Calculated results with some random noise added

compound  space group  case  theory  remark  result
BeO  -  mobile interstitial Cr in the +3 charge state, wurtzite, unpaired electrons: 3  approximate r2SCAN  -  migration barrier (within the (0 0 1) plane) 1.36 eV
Si2N2O  -  interstitial Al atom, q = +1, orthorhombic  approximate HSE06  -  rate-limiting migration barrier (along [0 0 1]) 0.56 eV
Ga2O3  -  Cu_int with charge +2, β-phase, unpaired electrons: 1  approximate HSE06  -  migration barrier (along [0 1 0]) 1.05 eV
GeO2  P42/mnm  Sr_Ge with a neighbouring V_Ge with charge -6, rutile  approximate r2SCAN  The guest and the vacancy have formal charges of one sign, so they may repel, and be kept together only by the definition  migration barrier (along [1 1 0]) 2.91 eV